These calculated values have been blurred a little, so none is exact.

The value we adopt for the approximate r²SCAN upper bound on the migration barrier (in all three dimensions) of interstitial germanium diffusion in tin dioxide (No. 136, rutile, charge state +4) is about 2.29 eV.
We report the approximate r²SCAN+rVV10 with HSE06 band edges hole barrier from the lower sheet into the upper for a WTeS/PtSeS van der Waals heterostructure (remark: this method failed a lab check: barrier for holes) as -1.27 eV.
Approximate HSE puts the binding energy (positive if they attract) (Sc_Hf(+1) + Y_Hf(+1) → Sc_Hf–Y_Hf(+2)) for Sc on Hf's site next to Y on Hf's site in monoclinic HfO2 (P21/c) (remark: the host may rearrange around Sc_Hf–Y_Hf(+2); the host may rearrange around Sc_Hf(+1); the host may rearrange around Y_Hf(+1)) at about 1.1 eV.
Within approximate HSE, the segregation energy (from the interior of Ge) for Na as an interstitial at the interface of Ge on Si(111) (1.95×10¹⁴ per cm²) comes to -0.10 eV.
For a hydrogen–vacancy defect pair (H$_{\mathrm{i}}$–V$_{\mathrm{Zn}}$) in cubic zinc telluride, the approximate HSE binding energy (positive if they attract) (between neutral defects) is about 2.3 eV.
Estimated top of the highest hop in which the guest moves for migration of the Ga$_{\mathrm{Sn}}$–V$_{\mathrm{Sn}}$ pair in tin dioxide (No. 136, rutile, charge state -5) (remark: r2SCAN's barrier changed by -0.32 eV from the smaller supercell to the larger, so it may not be converged in the cell's size; The guest and the vacancy have formal charges of one sign, so they may repel, and be kept together only by the definition) (approximate HSE): 1.16 eV.
The approximate HSE data give the binding energy (positive if they attract) (between neutral defects) for a lithium–scandium defect pair (Li$_{\mathrm{i}}$–Sc$_{\mathrm{Hf}}$) in baddeleyite-type hafnium oxide as about 5.6 eV.
The approximate HSE06 + SOC data give the electron barrier from the first layer into the second for Al0.4375Ga0.5625As0.75P0.25/In0.4375Al0.5625P on GaAs(001) as -0.1 eV.
Checked the approximate r²SCAN upper bound on the migration barrier (in all three dimensions) for In migration by the interstitial mechanism in Al2O3 (C2/m, θ-phase, charge +1) and got 2.65 eV.
